ML estimates for real and hypothetical materials.

We ran ML-r²SCAN+rVV10 on amorphous Al73Hf13Mg10La4 oxide (remark: a learned potential made the glass) and found that its volumetric mass density is 4.38 g/cm³.

When amorphous As27Sb26Te22S25 is calculated with ML-r²SCAN+rVV10 (remark: a learned potential made the glass), the volumetric mass density is 4.91 g/cm³.

When amorphous (In2O3)0.425(Ga2O3)0.242(SnO2)0.333 is calculated with ML-r²SCAN+rVV10 (remark: a learned potential made the glass), the volumetric mass density is 6.43 g/cm³.

We ran ML-r²SCAN+rVV10 on amorphous Ga25Nb56Se19 (remark: a learned potential made the glass) and found that its volumetric mass density is 7.39 g/cm³.

We ran ML-r²SCAN+rVV10 on amorphous Si49B39P12 oxide (remark: a learned potential made the glass) and found that its volumetric mass density is 2.12 g/cm³.

We ran ML-r²SCAN+rVV10 on amorphous Ni66La34 oxynitride with 29% N (remark: a learned potential made the glass) and found that its volumetric mass density is 6.13 g/cm³.

When amorphous (SnO2)0.61(TiO2)0.27(GeO2)0.12 is calculated with ML-r²SCAN+rVV10 (remark: a learned potential made the glass), the volumetric mass density is 5.68 g/cm³.

When amorphous Ni60Co30Nb10 (at.%) is calculated with ML-r²SCAN (remark: a learned potential made the glass), the volumetric mass density is 9.01 g/cm³.